# Estimates from a network trained on simulations for materials that may not exist (not calculations)

Q: What does ML-r2SCAN with HSE06 band edges give for antisite potassium on the magnesium sublattice ($\mathrm{K_{Mg}}$) in monoclinic K$_2$Mg$_2$O$_3$ (P2$_1$/c) (remark: further charges may be stable)?
A: The E(+1/0) - E$_{VBM}$ is 0.70 eV.

Q: What does ML-LDA give for the (221) face of cubic MnCo$_3$C (Pm-3m)?
A: The surface energy is 2.73 J/m^2.